ML estimates for known or invented materials (not first-principles results):

ML-r2SCAN predicts that LaRh2C3 in Cmcm has a largest principal plasma frequency of 3.49 eV.
ML-r2SCAN predicts that Er2FeMg8 in P4/mmm has a largest principal plasma frequency of 3.27 eV.
ML-r2SCAN gives CaFeC2 in Cc a largest principal plasma frequency of 0.53 eV.
ML-r2SCAN gives Mo2RhIr5 in Amm2 a largest principal plasma frequency of 5.22 eV.
ML-r2SCAN gives FePd2Pt5 in P4/mmm a largest principal plasma frequency of 5.92 eV.
ML-r2SCAN gives HfGe2 in P6222 a largest principal plasma frequency of 5.75 eV.
ML-r2SCAN gives Sb3CaMg8 in P3m1 a largest principal plasma frequency of 2.77 eV.
ML-r2SCAN gives LaHfB4 in P6/mmm a largest principal plasma frequency of 5.41 eV.